Properties predicted by machine learning for real and hypothetical materials (not first-principles results)

an ML model of a dielectric-dependent hybrid + SOC predicts that the AgTaO3/SrSnO3 heterojunction, pseudomorphic on SrHfO3(001) (remark: this method failed a lab check) has a conduction band offset ΔE_c (positive if lower in AgTaO3) of -0.17 eV.
ML-r2SCAN meta-GGA gives VS (vanadium sulfide) (P1) a K_0 of 85 GPa.
ML-r2SCAN meta-GGA predicts that the (10-10) surface of GdNi2Pd3 (P6/mmm) has a vacuum work function of 3.75 eV.
ML-r2SCAN+rVV10 predicts that glassy tin-arsenic-antimony-sulfur (7 at.% Sn, 21 at.% As, 31 at.% Sb and 41 at.% S) (remark: a learned potential made the glass) has a mass density of 4.57 g/cm^3.
ML-r2SCAN meta-GGA gives the (001) surface of Ba2TiO4 (Pbca) a γ_surf of 0.46 J/m2.
ML-r2SCAN meta-GGA predicts that Ba3Al14O24 (barium aluminum oxide) (P2) has a static dielectric constant κ of 9.8.
ML-GW (G₀W₀@r2SCAN) gives BiTbO2Cl2 (P4/nmm) (remark: 4f levels left out) a predicted E_g of 4.33 eV.
ML-r2SCAN+rVV10 with HSE06 band edges predicts that a Ta(110)/rhombohedral CuAlO2(01-12) stack (remark: this method failed a lab check) has an electron Schottky barrier of 1.47 eV.